ML estimates for real and hypothetical materials:

[ML-DFT-r2SCAN] YPdSn4 (Cmcm): ωp = 4.39 eV
[ML-r2SCAN+rVV10] SrLa2In10Ag2Bi (C2/m): ωp = 3.75 eV
[ML-DFT-r2SCAN] tetragonal BaRhZnSn2 (P4/nmm, tetragonal): ωp = 4.27 eV
[ML-DFT-r2SCAN] rhombohedral ScZr3C4 (R-3m, rhombohedral): ωp = 4.77 eV